crystal & symmetry & theory & bulk modulus [GPa] \\
\hline
rhombohedral BaCs$_4$Br$_6$ & R-3c & ML-DFT (r2SCAN) & 11.9 \\
LiCa8AgAu & Amm2 & ML-DFT (PBEsol) & 22.2 \\
orthorhombic Ga$_4$Ag$_3$ & Cmmm & ML-DFT (r2SCAN) & 79 \\
Y3Mg3AgGe2 & R3 & ML-DFT (r2SCAN) & 67 \\